Task: estimate the ML-DFT-r2SCAN result for a (100) slab of orthorhombic Al$_6$In$_4$Se$_{15}$ (space group Pcca).
Answer: surface energy σ 0.32 J m⁻²